| crystal | method | remark | form. energy [eV per atom] |
|---|---|---|---|
| amorphous Sb81Sc19 oxynitride with 19% N | ML-r²SCAN | a learned potential made the glass | -1.69 |
| a-Te0.91Sc0.09O1.422N0.355 | ML-r²SCAN | a learned potential made the glass | -1.37 |
| a-S40Te60 | ML-r2SCAN+D3 | a learned potential made the glass | 0.10 |
| amorphous 73.4SiO2–14.6Ta2O5–12Y2O3 (mol%) | ML-r²SCAN | a learned potential made the glass | -3.08 |
| a-As58Ge11Se31 | ML-r2SCAN+D3 | a learned potential made the glass | 0.02 |
| a-As54Ga13Se24Te9 | ML-r2SCAN+D3 | a learned potential made the glass | -0.08 |
| a-Si29Ge7Se54S10 | ML-r2SCAN+D3 | a learned potential made the glass | -0.37 |
| amorphous 27.3Al2O3–21.5Y2O3–34.7SiO2–16.5Ta2O5 (mol%) | ML-r²SCAN | a learned potential made the glass | -3.24 |